{"compound": "MnCo5", "space_group": "P-3m1", "system": "(10-14) surface", "method": "ML-r2SCAN meta-GGA", "work function Φ [eV]": 4.65}
{"compound": "LuN", "space_group": "Immm", "system": "(107) surface", "method": "ML-DFT (PBEsol)", "work function Φ [eV]": 3.15}
{"compound": "TiPd (1 1 1) surface", "space_group": "Pm3̄m", "method": "ML-r2SCAN meta-GGA", "work function Φ [eV]": 3.72}
{"compound": "Ca₂Pd₉Bi (1 1 0) surface", "space_group": "P4/mmm", "method": "ML-r2SCAN meta-GGA", "work function Φ [eV]": 3.97}
{"compound": "ScCe₂N₃ (0 0 1) surface", "space_group": "P4/nmm", "method": "ML-r2SCAN meta-GGA", "work function Φ [eV]": 1.88}
{"compound": "Ni4PdPt4", "space_group": "I4/mmm", "system": "(100) surface", "method": "ML-r2SCAN meta-GGA", "work function Φ [eV]": 4.81}
{"compound": "Sr₃Y₂Ge₂ (2 1 1) surface", "space_group": "P4₂/mnm", "method": "ML-r2SCAN meta-GGA", "work function Φ [eV]": 2.74}
{"compound": "Ca₂NiCuAs₂ (101̄3) surface", "space_group": "P6̄m2", "method": "ML-r2SCAN meta-GGA", "work function Φ [eV]": 3.53}
{"compound": "Nb₃BrNO₄ (112̄0) surface", "space_group": "P3̄1m", "method": "ML-r2SCAN meta-GGA", "work function Φ [eV]": 4.85}
{"compound": "SrZn₄InPdPt (1 1 1) surface", "space_group": "Cmmm", "method": "ML-r2SCAN meta-GGA", "work function Φ [eV]": 3.59}
{"compound": "AlZnIn₂Sb₂Pt₆ (0 1 0) surface", "space_group": "Cm", "method": "ML-r²SCAN+rVV10", "work function Φ [eV]": 4.68}
{"compound": "Nd2RhAg", "space_group": "P21/m", "system": "(100) surface", "method": "ML-DFT (PBEsol)", "work function Φ [eV]": 2.82}
{"compound": "Sn4AsSeS2", "space_group": "P2/m", "system": "(22-1) surface", "method": "ML-r²SCAN+rVV10", "work function Φ [eV]": 4.38}
{"compound": "MnFe₂Pt (1 1 3) surface", "space_group": "P4/mmm", "method": "ML-r2SCAN meta-GGA", "work function Φ [eV]": 4.45}
{"compound": "Hf2Pd4In3", "space_group": "P-3m1", "system": "(01-12) surface", "method": "ML-r2SCAN meta-GGA", "work function Φ [eV]": 4.33}
{"compound": "Ce₆Mg₂₃C (1 1 0) surface", "space_group": "Fm3̄m", "method": "ML-r2SCAN meta-GGA", "work function Φ [eV]": 3.44}